Surrogate-model predictions

Q: What does ML-estimated HSE06 give for the Be-S pair (Be_i–S_O) in monoclinic hafnium(IV) oxide?
A: The E_bind for S_O^{••} + Be_i^{••} ⇌ (S_O-Be_i)^{••••} (positive means attraction) is -0.62 eV.

Q: What does ML-HSE06 give for the N-Si pair (N_i–Si_Al) in theta-aluminum(III) oxide?
A: The E_bind for Si_Al^{•} + N_i^{•} ⇌ (Si_Al-N_i)^{••} (positive means attraction) is -0.58 eV.

Q: What does ML-HSE06 give for the F-Ba pair (FO–BaZr) in monoclinic zirconium(IV) oxide (remark: shallow levels aren't counted)?
A: The (+2/+1) charge transition level below the CBM is 4.7 eV.

Q: What does estimated HSE06 give for interstitial C next to interstitial Cu in diamond cubic Si (Fd-3m) (remark: shallow levels aren't counted)?
A: The (+1/0) charge transition level above the VBM is 0.45 eV.

Q: What does ML-estimated r2SCAN give for Bi interstitial migration in 4H-carborundum (+1 charge state)?
A: The migration barrier is 2.43 eV.

Task: estimate the ML-estimated HSE06 result for the I-Br pair (IN–BrN) in gallium mononitride (remark: shallow levels aren't counted).
Answer: (+2/0) charge transition level above the VBM 2.93 eV

Task: estimate the estimated HSE06 result for the Sb-Fe pair (SbB–FeB) in h-boron nitride (remark: shallow levels aren't counted).
Answer: (+1/0) charge transition level above the VBM 3.09 eV

Q: What does ML-predicted HSE06 give for F on O's site next to interstitial O in alpha-quartz SiO2 (P3221) (remark: shallow levels aren't counted)?
A: The (0/−1) charge transition level below the CBM is 5.38 eV.